Properties predicted by machine learning for known or invented materials

Task: estimate the ML model of a dielectric-dependent hybrid+SOC result for a β-Ga<sub>2</sub>O<sub>3</sub>/β-(Al<sub>x</sub>In<sub>1−x</sub>)<sub>2</sub>O<sub>3</sub> (x = 0.75) heterostructure grown on β-In<sub>0.25</sub>Ga<sub>1.75</sub>O<sub>3</sub>(010) (remark: this method failed a lab check).
Answer: conduction band offset of β-Al<sub>1.5</sub>In<sub>0.5</sub>O<sub>3</sub> with respect to β-Ga<sub>2</sub>O<sub>3</sub> 0.86 eV

Task: estimate the ML-r2SCAN+rVV10 result for 2L-FeTe (remark: this method failed a lab check).
Answer: work of adhesion (W<sub>ad</sub>) 0.324 J/m2

Task: estimate the ML-r2SCAN+rVV10 result for amorphous Sr<sub>72</sub>N<sub>17</sub>H<sub>11</sub> (at.%, density 2.691 g/cm³) (remark: a learned potential made the glass).
Answer: formation energy -0.25 eV per atom

Task: estimate the ML-r2SCAN result for a neutral manganese monovacancy in B20-type MnGe (μ_Mn at the Mn-rich limit).
Answer: E<sub>f</sub> 0.75 eV